{"formula": "Tl on AlAs(001)", "xc": "ML-r²SCAN", "energy per unit interface area [J m⁻²]": 0.83}
{"formula": "GaP (001)–Sc2Sb interface", "xc": "ML-r²SCAN", "energy per unit interface area [J m⁻²]": -0.59}
{"formula": "BAs (001)–TaRu interface", "xc": "ML-r²SCAN", "energy per unit interface area [J m⁻²]": 0.78}
{"formula": "GaAs (110)–Pt3Ga interface", "xc": "ML-r²SCAN", "energy per unit interface area [J m⁻²]": 0.40}
{"formula": "La2Sn5 on AlSb(001)", "xc": "ML-r²SCAN", "energy per unit interface area [J m⁻²]": 0.00}
{"formula": "H-terminated diamond (110)–Pt3In interface", "xc": "ML-r²SCAN", "energy per unit interface area [J m⁻²]": 0.36}
{"formula": "Cd2SeTe (001)–ReSi interface", "xc": "ML-r²SCAN", "energy per unit interface area [J m⁻²]": 1.62}
{"formula": "Si (110)–PdGa interface, with interfacial Be", "xc": "ML-r²SCAN", "energy per unit interface area [J m⁻²]": 0.83}
{"formula": "ZnTe (001)–Nb3Sn interface", "xc": "ML-r²SCAN", "energy per unit interface area [J m⁻²]": 0.86}
{"formula": "c-BN (110)–Nb3Pt interface", "xc": "ML-r²SCAN", "energy per unit interface area [J m⁻²]": 3.62}
{"formula": "ZnSe (110)–TiSi2 interface", "xc": "ML-r²SCAN", "energy per unit interface area [J m⁻²]": 0.98}
{"formula": "ZnSe (001)–AuGa2 interface", "xc": "ML-r²SCAN", "energy per unit interface area [J m⁻²]": 0.58}
{"formula": "GaN (0001)–Ti5Si3 interface", "xc": "ML-r²SCAN", "energy per unit interface area [J m⁻²]": 0.38}
{"formula": "LaSi on AlSb(001)", "xc": "ML-r²SCAN", "energy per unit interface area [J m⁻²]": -0.24}
{"formula": "TaPd2 on SiGe(110)", "xc": "ML-r²SCAN", "energy per unit interface area [J m⁻²]": 0.16}
{"formula": "Si (111)–YPd3 interface, with interfacial Al", "xc": "ML-r²SCAN", "energy per unit interface area [J m⁻²]": -0.07}
{"formula": "NiAs on 6H-SiC(000-1)", "xc": "ML-r²SCAN", "energy per unit interface area [J m⁻²]": 1.49}
{"formula": "AuIn2 on InGaAs2(110)", "xc": "ML-r²SCAN", "energy per unit interface area [J m⁻²]": 0.70}
{"formula": "O-terminated diamond (001)–Ag3Sn interface", "xc": "ML-r²SCAN", "energy per unit interface area [J m⁻²]": -1.32}
{"formula": "GaN (10-10)–Ni3Ga interface", "xc": "ML-r²SCAN", "energy per unit interface area [J m⁻²]": 1.78}
{"formula": "CdTe (001)–TiIr interface", "xc": "ML-r²SCAN", "energy per unit interface area [J m⁻²]": 0.81}
{"formula": "F-terminated diamond (110)–Yb interface", "xc": "ML-r²SCAN", "energy per unit interface area [J m⁻²]": -5.95}
{"formula": "InGaAs2 (110)–Rh2P interface", "xc": "ML-r²SCAN", "energy per unit interface area [J m⁻²]": 0.89}
{"formula": "GaN (10-10)–PdPb2 interface", "xc": "ML-r²SCAN", "energy per unit interface area [J m⁻²]": 1.57}